Machine-learning estimates, not calculations

With ML-r2SCAN+rVV10, we obtain for a film of NbC (100) on LaVO$_{4}$ (010) (remark: this method failed a lab check: work of separation) an interfacial work of separation of 0.93 J/m².
Calculations on P63/mmc Ta4AlC3(0001) on P63/mmc Co(0001) with ML-r2SCAN+rVV10 yield an interfacial work of separation of 4.96 J/m².
Calculations on I4/mcm Ir3Si(101) on Pm-3m HoTl(111) with ML-r2SCAN+rVV10 yield an interfacial work of separation of 3.85 J/m².
With ML-r2SCAN+rVV10, we obtain for a film of IrGe$_{4}$ (0001) on YB$_{12}$ (111) an interfacial work of separation of 2.97 J/m².
With ML-r2SCAN+rVV10, we obtain for a film of NdRhO$_{3}$ (100) on InF$_{3}$ (10$\bar{1}$4) an interfacial work of separation of 2.4 J/m².
Calculations on a film of LiC (101) on RuAl$_{2}$ (111) with ML-r2SCAN+rVV10 yield an interfacial work of separation of 1.15 J/m².
With ML-r2SCAN+rVV10, we obtain for a film of TmMg (100) on DyH$_{2}$ (110) an interfacial work of separation of 1.6 J/m².
With ML-r2SCAN+rVV10, we obtain for a film of LaPd$_{3}$ (100) on ZrC (100) an interfacial work of separation of 2.85 J/m².
Calculations on a film of LaH$_{2}$ (110) on ZnF$_{2}$ (110) with ML-r2SCAN+rVV10 (remark: this method failed a lab check: work of separation) yield an interfacial work of separation of 1.84 J/m².
With ML-r2SCAN+rVV10, we obtain for Fm-3m Co2MnSi(110) on R-3 TiNb3O6(10-11) (remark: this method failed a lab check: work of separation) an interfacial work of separation of 1.41 J/m².
Calculations on a film of Al (100) on Ir$_{3}$Ge$_{7}$ (100) with ML-r2SCAN+rVV10 yield an interfacial work of separation of 2.04 J/m².
With ML-r2SCAN+rVV10, we obtain for a film of Te (10$\bar{1}$0) on Mg$_{3}$Nb$_{6}$O$_{11}$ (01$\bar{1}$2) an interfacial work of separation of 1.47 J/m².
With ML-r2SCAN+rVV10, we obtain for Cmcm LaRh(010) on P63/mmc Ru2B3(10-11) an interfacial work of separation of 3.1 J/m².
Calculations on Ta(110) on BN(110) (zinc blende structure) with ML-r2SCAN+rVV10 (remark: this method failed its lab check) yield an interfacial work of separation of 3 J/m².
Calculations on Fm-3m LiI(110) on Imma BaPbO3(121) with ML-r2SCAN+rVV10 yield an interfacial work of separation of 0.76 J/m².
Calculations on a film of DyH$_{2}$ (110) on Pd$_{2}$Si (10$\bar{1}$0) with ML-r2SCAN+rVV10 yield an interfacial work of separation of 2.37 J/m².
With ML-r2SCAN+rVV10, we obtain for Sb (0001)/HfO$_{2}$ (110) (polar orthorhombic hafnia structure) (remark: this method failed a lab check: a work of adhesion's change between two substrates) an interfacial work of separation of 0.58 J/m².
With ML-r2SCAN+rVV10, we obtain for Hf (0001)/ZrO$_{2}$ (001) (baddeleyite structure) (remark: this method failed a lab check: a work of adhesion's change between two substrates) an interfacial work of separation of 2.78 J/m².
With ML-r2SCAN+rVV10, we obtain for a film of ZrS (001) on AlNbO$_{4}$ (001) (remark: this method failed a lab check: work of separation) an interfacial work of separation of 0.47 J/m².
Calculations on Pm-3m LaPd3(111) on P63/mmc Ti2AlC(0001) with ML-r2SCAN+rVV10 yield an interfacial work of separation of 3.75 J/m².
With ML-r2SCAN+rVV10, we obtain for I4/mmm Pa(110) on I-4 Ni3P(110) an interfacial work of separation of 3.81 J/m².
Calculations on Cu(111) on Si3N4(0001) (α-silicon nitride structure) with ML-r2SCAN+rVV10 (remark: this method failed its lab check) yield an interfacial work of separation of 1.75 J/m².
With ML-r2SCAN+rVV10, we obtain for a film of ZnO (0001)B on AgCd$_{2}$GaS$_{4}$ (110) an interfacial work of separation of 1.08 J/m².
Calculations on a film of SrNbO$_{3}$ (010) on BiSe$_{2}$ (100) with ML-r2SCAN+rVV10 (remark: this method failed a lab check: work of separation) yield an interfacial work of separation of 1.85 J/m².